Estimates, from a fitted model

ML-estimated melting point [K]
Sc2Au | 1633
Mo2Pd | 1993
ScNi2Ge | 1673
TbH | 1453
K4BeSb2 | 931
Tl5I3 | 647
LaOsSb | 2011
Mn13Eu | 1476